Estimates for ideal, clean interfaces

Q: What does surrogate r2SCAN+rVV10 give for Fm-3m ScB12(100) on Fm-3m YB12(100)?
A: The interface separation energy is 5.4 J m-2.

Q: What does surrogate r2SCAN+rVV10 give for hexagonal PbI2(0001) deposited on hexagonal Al5C3N(0001)?
A: The interface separation energy is 0.3 J m-2.

Q: What does surrogate r2SCAN+rVV10 give for I-42m Cu2ZnSiTe4(110) on Immm RbO(001)?
A: The interface separation energy is 0.4 J m-2.

Q: What does surrogate r2SCAN+rVV10 give for face-centered cubic Au(110) deposited on cubic Li2Te(110) (remark: this method failed a lab check: work of separation)?
A: The interface separation energy is 1.1 J m-2.